# ML estimates for real and hypothetical materials

Formula  Space group  System  Functional  Remark  Result
O in hcp Co at 650 K  -  -  ML-r2SCAN meta-GGA  -  free energy of segregation to grain boundaries -0.88 eV
Al6Ga  Cmcm  Al_Ga + Ga_Al antisite pair, charge: 0  ML-r2SCAN meta-GGA  -  energy to exchange two nearby atoms 0.08 eV
AgHfGe14  R3m  -  ML-r2SCAN meta-GGA  -  formation energy 0.06 eV per atom
BaMg2(AsO4)2  P3m1  -  ML-r2SCAN meta-GGA  -  predicted band gap 4.44 eV
Ti3SnCN  P4/mmm  neutral N vacancy, N-rich  ML-r2SCAN meta-GGA  -  formation energy 3.45 eV
Li3PO4  Cmcm  -  ML-HSE06 hybrid DFT  -  predicted band gap 7.86 eV
amorphous La51Hf49 oxide  -  -  ML-r2SCAN meta-GGA  a learned potential made the glass  static dielectric constant 22.4
La2PrZn3Au17  P4mm  -  ML-r2SCAN meta-GGA  -  plasma frequency 4.23 eV
Sn8In3Ir9K3  P-6m2  (20-21) slab  ML-r2SCAN+rVV10  -  surface energy 0.92 J/m²
TaCu2Se  I41/amd  -  ML-r2SCAN meta-GGA  -  phonon-limited resistivity at 300 K 45.9 μΩ cm
1L arsenene supported on Ir(111)  -  -  ML-r2SCAN+rVV10  -  unrelaxed work of separation 1.99 J/m²
PtK2Cl3F  Amm2  -  ML-r2SCAN+rVV10  -  hole mass 4.1 m_e
EuTaO4  C2/c  Eu and Ta on each other's sites, charge: 0  ML-r2SCAN meta-GGA  -  energy to exchange two nearby atoms 2.66 eV
Sc7Pb2N6  P63/mmc  (10-10) slab  ML-r2SCAN+rVV10  -  surface energy 1.52 J/m²
Sb(0001) on ScN(001) (rock salt structure)  -  -  ML-r2SCAN+rVV10 with HSE06 band edges  -  electron barrier 0.46 eV
CdGeAs2(100)/KBr(100) interface  -  -  ML-r2SCAN+rVV10 with HSE06 band edges  -  valence offset (film less substrate) 2.51 eV